compound & space group & theory & bulk modulus −V(∂P/∂V) [GPa] \\
\hline
triclinic TlGa(PO$_{4}$)$_{2}$ & P$\bar{1}$ & ML-DFT-r2SCAN & 67 \\